Estimated by a model fitted to DFT

Q: What does ML-predicted HSE06 give for the Be_i-Li_i pair in α-quartz SiO2 (remark: shallow levels aren't counted)?
A: The ε(+3/+1) − E_V is 3.76 eV.

Q: What does estimated HSE06 give for a nearest-neighbor pair of an extra, interstitial F atom and Sr replacing a Ga atom in cubic GaP (remark: shallow levels aren't counted)?
A: The (0/-2) level measured from the valence band maximum is 0.78 eV.

Q: What does ML-HSE06 hybrid DFT give for aluminum on the zirconium site paired with a vanadium interstitial in baddeleyite (zirconium(IV) oxide) (remark: shallow levels aren't counted)?
A: The double donor level (2+/+) above Ev is 2.72 eV.

Q: What does ML-estimated HSE06 give for a single As atom replacing Ga immediately neighbouring interstitial Ga in β-Ga2O3 (remark: shallow levels aren't counted)?
A: The location of ε(+3/+1) above the valence band edge is 3.51 eV.

Q: What does ML-predicted HSE06 give for substitutional Ga on the In sublattice next to a C atom at an interstitial site in cubic In2O3 (remark: shallow levels aren't counted)?
A: The position of the +2/+1 level above the VBM is 2.5 eV.

Task: estimate the ML-predicted HSE06 result for interstitial N beside interstitial Cu in monoclinic HfO2 (remark: shallow levels aren't counted).
Answer: thermodynamic charge transition level (+2/+1) from the valence band 2.17 eV

Task: estimate the ML-estimated HSE06 result for Si on Ge's site next to interstitial vanadium (V, which isn't a vacancy) in rutile GeO2 (space group P42/mnm) (remark: shallow levels aren't counted).
Answer: (+/0) thermodynamic transition level above the valence band edge 3.49 eV

Q: What does ML-predicted HSE06 give for W occupying one Ga site with a single Fe interstitial as its nearest neighbour in zinc-blende GaAs (remark: shallow levels aren't counted)?
A: The transition level above valence band (+3/+2) is 0.11 eV.

Q: What does surrogate HSE06 give for zirconium in place of one aluminum atom paired with an iron atom at an interstitial site in wurtzite AlN (remark: shallow levels aren't counted)?
A: The +1/0 level, VBM-referenced is 4.32 eV.

Q: What does surrogate HSE06 give for Be replacing a C atom paired with a F atom at an interstitial site in diamond (remark: shallow levels aren't counted)?
A: The E(-2/-3) − E_VBM is 4.47 eV.

Q: What does ML-HSE06 give for the first-neighbour pair formed by the Fe_i defect and N on the O sublattice in hexagonal La2O3 (remark: shallow levels aren't counted)?
A: The ε(+1/0) above the valence band maximum is 3.13 eV.

Q: What does ML-estimated HSE06 give for B on Al's site next to Zr on Al's site in alpha-Al2O3 (space group R-3c) (remark: shallow levels aren't counted)?
A: The thermodynamic charge transition level (+2/+1) from the valence band is 0.49 eV.

Q: What does ML-estimated HSE06 give for the W_Hf-V_O complex in Hf0.5Zr0.5O2 in hafnia's polar orthorhombic form, with Hf and Zr in alternate (001) planes (remark: shallow levels aren't counted)?
A: The +3/+2 level relative to the VBM is 3.12 eV.

Task: estimate the ML-estimated HSE06 result for the Sr_Sc-Cl_i complex in bixbyite Sc2O3 (remark: shallow levels aren't counted).
Answer: ε(0/-1) referenced to the valence band edge 3.23 eV

Task: estimate the ML-predicted HSE06 result for Mo on Zn's site next to Mo on Zn's site in zinc-blende ZnS (remark: shallow levels aren't counted).
Answer: transition level for +2/+1 relative to the VBM 1.4 eV

Q: What does surrogate HSE06 give for the first-neighbour pair formed by substitutional Sc on the In site and Li occupying one Zn site in InGaZnO4 (space group P2/m) (an ordered alloy) (remark: shallow levels aren't counted)?
A: The ε(+1/0) above the valence band maximum is 0.24 eV.

Task: estimate the ML-predicted HSE06 result for the Ba_Si-Sn_Si pair in β-Si3N4 (remark: shallow levels aren't counted).
Answer: thermodynamic charge transition level (-1/-2) from the valence band 2.51 eV

Task: estimate the ML-HSE06 result for interstitial Cl beside W on the Mo site in bulk 2H-MoS2 (remark: shallow levels aren't counted).
Answer: +1/0 level, VBM-referenced 0.79 eV

Task: estimate the ML-predicted HSE06 result for C on Zn's site next to Ca on Zn's site in wurtzite ZnO (remark: shallow levels aren't counted).
Answer: transition level for +2/0 relative to the VBM 2.24 eV

Q: What does ML-estimated HSE06 give for the nearest-neighbour configuration of substitutional Au on the Si site and a single Ag atom replacing Si in 4H-SiC (remark: shallow levels aren't counted)?
A: The -3/-4 ionization level above the VBM is 2.59 eV.

Q: What does estimated HSE06 give for the 1NN complex of the Mn interstitial with one Cl atom in an interstitial position in wurtzite GaN (remark: shallow levels aren't counted)?
A: The (0/-1) level measured from the valence band maximum is 2.99 eV.

Q: What does ML-predicted HSE06 give for the nearest-neighbour configuration of P on the Ge sublattice and the Cr_i defect in SiGe, ordered as zinc blende (the real alloy is random) (remark: shallow levels aren't counted)?
A: The +2/+1 charge-state transition energy above the VBM is 0.33 eV.

Task: estimate the ML-HSE06 result for the Al_Ti-C_O pair in anatase (TiO2) (remark: shallow levels aren't counted).
Answer: +3/+1 thermodynamic level (from VBM) 3.37 eV

Q: What does estimated HSE06 give for substitutional O on the Sn site and C at a site normally held by Sn on neighbouring sites in α-SnO (space group P4/nmm) (remark: shallow levels aren't counted)?
A: The transition level above valence band (+2/0) is 0.28 eV.

Task: estimate the ML-HSE06 result for a Na atom occupying a Cu site next to Sr at a Cu site in cuprite (Cu2O) (remark: shallow levels aren't counted).
Answer: +1/-1 level relative to the VBM 1.86 eV

Task: estimate the ML-predicted HSE06 result for Se on S's site next to Si on W's site in bulk 2H-WS2 (remark: shallow levels aren't counted).
Answer: -1/-2 ionization level above the VBM 0.75 eV

Q: What does estimated HSE06 give for Te on O's site next to interstitial F in bixbyite Y2O3 (remark: shallow levels aren't counted)?
A: The thermodynamic +3/+2 level above the valence band is 1.03 eV.

Q: What does ML-HSE06 give for Fe on Mg's site next to N on O's site in MgO (space group Fm-3m) (remark: shallow levels aren't counted)?
A: The +3/+2 ionization level above the VBM is 0.07 eV.

Q: What does ML-estimated HSE06 give for a complex of Mg substituting for Si and a N vacancy in sinoite (Si2N2O) (remark: shallow levels aren't counted)?
A: The transition level above valence band (-2/-3) is 5.66 eV.

Task: estimate the ML-HSE06 result for substitutional silver on the boron sublattice next to a phosphorus atom occupying a nitrogen site in cubic BN (remark: shallow levels aren't counted).
Answer: location of ε(+2/+1) above the valence band edge 1.08 eV

Q: What does ML-predicted HSE06 give for a chromium interstitial next to interstitial lithium in c-Si (remark: shallow levels aren't counted)?
A: The ε(+2/+1) − E_V is 0.63 eV.

Task: estimate the ML-estimated HSE06 result for the B_Si-Nb_Hf complex in hafnon, HfSiO4 (remark: shallow levels aren't counted).
Answer: location of ε(0/-1) above the valence band edge 4.23 eV